Estimates for ideal, clean interfaces

Within ML-predicted r2SCAN+rVV10, C2/c Li3TaO4(001) on I4/m Ba2CaWO6(110) is found to have an interface separation energy of 1.94 J/m2.

a Cu(001) coating on CaO(001) was studied in ML-predicted r2SCAN+rVV10 (remark: this method failed a lab check: a work of adhesion's change between two substrates), where its work of interfacial separation per unit area equals 0.89 J/m2.

orthorhombic V3B4(001) with a hexagonal Be(10-11) overlayer was studied in ML-predicted r2SCAN+rVV10, where its interface separation energy equals 4.12 J/m2.

Within ML-predicted r2SCAN+rVV10, hexagonal GaS(0001) with a tetragonal CoPt(100) overlayer (remark: this method failed a lab check: work of separation) is found to have an interface separation energy of 1.04 J/m2.

Within ML-predicted r2SCAN+rVV10, trigonal Ta2C(10-10) with a trigonal Sc2C(0001) overlayer is found to have an interface separation energy of 4.19 J/m2.

P63/mmc Mo2GaC(0001) on Fm-3m Fe3Si(110) was studied in ML-predicted r2SCAN+rVV10, where its interface separation energy equals 5.23 J/m2.

rhombohedral InSe(0001) with an orthorhombic Fe3Al2Si4(010) overlayer was studied in ML-predicted r2SCAN+rVV10 (remark: this method failed a lab check: work of separation), where its interface separation energy equals 1.09 J/m2.

Within ML-predicted r2SCAN+rVV10, cubic TaIr3(100) with a face-centered cubic Pb(111) overlayer is found to have an interface separation energy of 3.21 J/m2.

P63/mmc AlTi4N3(0001) on I41/amd Mo2N(100) was studied in ML-predicted r2SCAN+rVV10, where its interface separation energy equals 4.81 J/m2.

cubic Li2Se(111) with a TiSi2(001) (Fddd) overlayer was studied in ML-predicted r2SCAN+rVV10 (remark: this method failed a lab check: work of separation), where its interface separation energy equals 0.57 J/m2.

Within ML-predicted r2SCAN+rVV10, P42/mnm TaO2(100) on Pmmn Cu3Sn(100) is found to have an interface separation energy of 0.81 J/m2.

hexagonal Sc2O2S(0001) with a cubic Pd13Te3(111) overlayer was studied in ML-predicted r2SCAN+rVV10 (remark: this method failed a lab check: work of separation), where its interface separation energy equals 1.01 J/m2.

P4/mmm CoPt(001) on Pm-3m ZrRh3(110) was studied in ML-predicted r2SCAN+rVV10, where its interface separation energy equals 4.53 J/m2.

cubic FeCo(110) with a face-centered cubic Pt(111) overlayer was studied in ML-predicted r2SCAN+rVV10, where its interface separation energy equals 4.72 J/m2.

Within ML-predicted r2SCAN+rVV10, a Sn(100) coating on ZrSi(210) (remark: this method has passed no lab check, and failed one on pairs that react) is found to have a work of interfacial separation per unit area of 1.64 J/m2.

Within ML-predicted r2SCAN+rVV10, Fm-3m HfO2(111) on P63mc ZnO(0001)A is found to have an interface separation energy of 1.97 J/m2.